Machine-learning estimates, not calculations

According to surrogate r²SCAN+rVV10, HoTe (100) [Fm-3m] deposited on PbBrF (001) [P4/nmm] (remark: this method failed a lab check: work of separation) has a separation work of 0.65 J/m².